Values estimated by a neural network for known or invented materials (not first-principles results)

At the ML-r2SCAN+rVV10 level, P21/m ZrSe3(001) on R-3m Pt2Te3(0001) (remark: this method failed a lab check) shows a work of separation per unit area of 0.4 J/m2.
According to ML-r2SCAN+rVV10, Sr2Nb2O7(010) covered by NaCl(110) (remark: this method failed a lab check) has a work of separation per unit area of 0.7 J/m2.
According to ML-r2SCAN+rVV10, PtSb(10-11) covered by PrMg2(100) (remark: this method failed a lab check) has a work of separation per unit area of 2.9 J/m2.
At the ML-r2SCAN+rVV10 level, Tl2O(0001) covered by Li2O(111) (remark: this method failed a lab check) shows a work of separation per unit area of 0.3 J/m2.
At the ML-r2SCAN+rVV10 level, SbI3(01-12) covered by TiSb2(101) (remark: this method failed a lab check) shows a work of separation per unit area of 0.6 J/m2.
At the ML-r2SCAN+rVV10 level, P213 RhSi(100) on I41/a BaMoO4(101) (remark: this method failed a lab check) shows a work of separation per unit area of 0.6 J/m2.
At the ML-r2SCAN+rVV10 level, rhombohedral Al2O3(0001) covered by AlPO4(10-10) (remark: this method failed a lab check) shows a work of separation per unit area of 1.2 J/m2.
At the ML-r2SCAN+rVV10 level, ZnGeN2(010) covered by SrF2(111) (remark: this method failed a lab check) shows a work of separation per unit area of 0.9 J/m2.
At the ML-r2SCAN+rVV10 level, Sc2O3(100) covered by BaPdS2(010) (remark: this method failed a lab check) shows a work of separation per unit area of 1.2 J/m2.
According to ML-r2SCAN+rVV10, InSb(110) covered by TiGe2(111) (remark: this method failed a lab check) has a work of separation per unit area of 0.8 J/m2.
At the ML-r2SCAN+rVV10 level, CuAl(001) covered by Dy2O2Te(101) (remark: this method failed a lab check) shows a work of separation per unit area of 1.5 J/m2.
According to ML-r2SCAN+rVV10, Ag2BaS2(0001) covered by CaZrO3(100) (remark: this method failed a lab check) has a work of separation per unit area of 0.8 J/m2.
According to ML-r2SCAN+rVV10, I4/mmm Nd2O2Te(103) on R-3 BaSnF6(01-12) (remark: this method failed a lab check) has a work of separation per unit area of 0.9 J/m2.
At the ML-r2SCAN+rVV10 level, Ni3Sn4(001) covered by VB(010), coincidence cell 2 (remark: this method failed a lab check) shows a work of separation per unit area of 3.6 J/m2.
According to ML-r2SCAN+rVV10, LaCuO3(10-14) covered by HfSi(110) (remark: this method failed a lab check) has a work of separation per unit area of 5.0 J/m2.
At the ML-r2SCAN+rVV10 level, CdAs2O6(10-10) covered by Li(110) (remark: this method failed a lab check) shows a work of separation per unit area of 4.7 J/m2.
At the ML-r2SCAN+rVV10 level, Mg3NF3(100) covered by InGaAs2(100) [zincblende (110)], coincidence cell 2 (remark: this method failed a lab check) shows a work of separation per unit area of 0.5 J/m2.
At the ML-r2SCAN+rVV10 level, ScAuSn(110) covered by BaSnO3(110) (remark: this method failed a lab check) shows a work of separation per unit area of 2.6 J/m2.
According to ML-r2SCAN+rVV10, Hf2Si(211) covered by SrSnO3(010) (remark: this method failed a lab check) has a work of separation per unit area of 3.6 J/m2.
According to ML-r2SCAN+rVV10, ZrSiO4(100) covered by tetragonal YSi2(001) (remark: this method failed a lab check) has a work of separation per unit area of 0.8 J/m2.
At the ML-r2SCAN+rVV10 level, GaAs(111)A covered by hexagonal GaN(11-20), coincidence cell 3 (remark: this method failed a lab check) shows a work of separation per unit area of 1.5 J/m2.
At the ML-r2SCAN+rVV10 level, Fddd TiSi2(001) on P63/mmc MoS2(0001) (remark: this method failed a lab check) shows a work of separation per unit area of 0.7 J/m2.
According to ML-r2SCAN+rVV10, CuInSe2(101) covered by V2MoO8(010) (remark: this method failed a lab check) has a work of separation per unit area of 0.7 J/m2.
At the ML-r2SCAN+rVV10 level, ThNi2(10-11) covered by LaNi2(111) (remark: this method failed a lab check) shows a work of separation per unit area of 2.6 J/m2.